## amorphous Ga81La19 oxide
ML-DFT-r2SCAN results
remark: a learned potential made the glass
formation energy per atom: -2.52 eV per atom

## non-crystalline Si₄₆Te₁₉Se₃₅
ML-r2SCAN+D3 results
remark: a learned potential made the glass
formation energy per atom: -0.19 eV per atom

## non-crystalline 60.8SiO₂·28.7MgO·10.5Sc₂O₃
ML-DFT-r2SCAN results
remark: a learned potential made the glass
formation energy per atom: -3.06 eV per atom

## non-crystalline Si₀.₅₃Ta₀.₄₇O₁.₁₄₁N₀.₇₂₉
ML-DFT-r2SCAN results
remark: a learned potential made the glass
formation energy per atom: -2.09 eV per atom

## non-crystalline 88.3GeO₂·10.1Sc₂O₃·1.7Ta₂O₅
ML-DFT-r2SCAN results
remark: a learned potential made the glass
formation energy per atom: -2.34 eV per atom

## non-crystalline Ge₁₁As₂₇Te₆₂
ML-r2SCAN+D3 results
remark: a learned potential made the glass
formation energy per atom: 0.10 eV per atom

## non-crystalline Si₁₅Te₇₃S₁₂
ML-r2SCAN+D3 results
remark: a learned potential made the glass
formation energy per atom: -0.02 eV per atom

## non-crystalline 48.1Al₂O₃·40SiO₂·11.9TiO₂
ML-DFT-r2SCAN results
remark: a learned potential made the glass
formation energy per atom: -3.06 eV per atom